Surrogate-model predictions for possibly hypothetical materials (not calculations)

We ran ML-HSE06 with spin–orbit coupling on the In$_{0.1875}$Al$_{0.4375}$Ga$_{0.375}$As/In$_{0.625}$Al$_{0.375}$P interface, pseudomorphic on GaSb(001) (remark: this method failed a lab check) and found that its barrier height for holes going from the first layer to the second layer is 0.34 eV.
We ran ML-r2SCAN on Li$_{2}$Te$_{2}$O$_{7}$ (0 1 0) (space group P$\bar{1}$) and found that its ionisation energy is 7.77 eV.
We ran ML-r²SCAN with HSE06 band edges on Zr vacancy in Cu2ZrSe3 (space group C2/m) (in the growth that favours it most) (remark: further charges may be stable) and found that its formation energy ΔE$_{f}$ with the Fermi level at the center of the bandgap is 1.67 eV.
When the (100) surface of HfP (space group Fm-3m) is calculated with ML-BEEF-vdW, on RPBE's structures, the energy of adsorption E$_{ad}$ of oxygen at the BEEF-vdW level is -0.96 eV.
We ran ML-r2SCAN on H-terminated diamond(001) covered by RuGa and found that its interfacial energy σ is 1.40 J m⁻².
When the W(110) [Im$\bar{3}$m]/SrH$_{2}$(100) [Pnma] contact is calculated with ML-r²SCAN+rVV10 with HSE06 band edges (remark: this method failed a lab check), the electron barrier height is 1.16 eV.
When YZnInSe$_{3}$ (space group Cmcm) is calculated with ML-r2SCAN, the electronic part of the relative permittivity at the r²SCAN level is 7.74.
We ran ML-r²SCAN+U on Sm2Zn3Sn4O12 (space group Cmcm) and found that its average linear thermal expansion coefficient at room temperature is 7.0 ×10⁻⁶ K⁻¹.
When scheelite-type NH$_{4}$TcO$_{4}$ is calculated with ML-r²SCAN+rVV10, the m$_{e}$* is 3.8 m0.
When a N substitutional on O (N$_{\mathrm{O}}$) in strontium scandate (space group Pnma) is calculated with ML-r²SCAN with HSE06 band edges (remark: further charges may be stable), the (0/+) donor level above the valence band is 1.08 eV.
We ran ML-r²SCAN+rVV10 on Pb$_{23.5}$Si$_{17.7}$O$_{58.8}$ glass (remark: a learned potential made the glass) and found that its modulus of elasticity is 40.2 GPa.
When Sc$_{2}$Se$_{2}$S (space group Immm) is calculated with ML-r2SCAN, the electronic dielectric constant is 8.3.
When anatase-type TiO$_{2}$(101) with a Cu$_{3}$Au(111) overlayer is calculated with ML-r²SCAN+rVV10 with HSE06 band edges, the electron barrier height is 0.17 eV.
When Sc2Y3Fe2 (space group C2/m) is calculated with ML-r2SCAN, the free-carrier plasma frequency is 1.73 eV.
We ran ML-r2SCAN on ZrNbN$_{3}$ (11$\bar{2}$0) (space group R3c) (from the bulk band edges) and found that its ionisation energy is 6.13 eV.
We ran ML-r2SCAN on Sr$_{2}$GeS$_{3}$ (space group P$\bar{3}$m1) and found that its ΔE$_{f}$ is -1.65 eV/atom.